Machine-learning estimates, not calculations

wurtzite aluminium nitride (P6<sub>3</sub>mc), Sn<sub>Al</sub>-Hf<sub>Al</sub> by ML-HSE (remark: shallow levels aren't counted) => transition level below conduction band (-1/-2) 0.21 eV
3C-gallium monophosphide, Mn<sub>i</sub>-Se<sub>P</sub> by ML-estimated HSE (remark: shallow levels aren't counted) => transition level below conduction band (+2/+1) 1.42 eV
monoclinic ZrO2 (P21/c), S on O's site next to Sn on Zr's site by estimated HSE (remark: shallow levels aren't counted) => transition level below conduction band (+4/+2) 3.73 eV
4H-carborundum (P6<sub>3</sub>mc), Sn<sub>C</sub>-O<sub>Si</sub> by ML-predicted HSE (remark: shallow levels aren't counted) => transition level below conduction band (0/-1) 0.35 eV
hafnium zirconate (Pc), F<sub>i</sub>-V<sub>Zr</sub>, alloy with ordered site occupancy by surrogate HSE (remark: shallow levels aren't counted) => transition level below conduction band (-3/-5) 3.05 eV
HfO2 (Pca21), Ni on Hf's site next to Ti on Hf's site by ML-estimated HSE (remark: shallow levels aren't counted) => transition level below conduction band (+1/0) 5.33 eV
bixbyite In2O3 (Ia-3), Mn on In's site next to N on O's site by ML-predicted HSE (remark: shallow levels aren't counted) => transition level below conduction band (+2/+1) 0.85 eV
cubic scandium sesquioxide, Ge<sub>Sc</sub>-Cl<sub>O</sub> by estimated HSE (remark: shallow levels aren't counted) => transition level below conduction band (-3/-4) 0.01 eV
beta-gallium sesquioxide (C2/m), Zr<sub>Ga</sub>-C<sub>Ga</sub> by ML-estimated HSE (remark: shallow levels aren't counted) => transition level below conduction band (+2/0) 0.21 eV
calcium difluoride (Fm-3m), Mn<sub>i</sub>-K<sub>Ca</sub> by estimated HSE (remark: shallow levels aren't counted) => transition level below conduction band (+2/+1) 6.44 eV
cubic yttrium sesquioxide (Ia-3), Na<sub>Y</sub>-Cl<sub>O</sub> by surrogate HSE (remark: shallow levels aren't counted) => transition level below conduction band (+1/-1) 4.56 eV
zinc blende gallium monoarsenide, Cr<sub>i</sub>-V<sub>Ga</sub> by ML-predicted HSE (remark: shallow levels aren't counted) => transition level below conduction band (-1/-2) 0.24 eV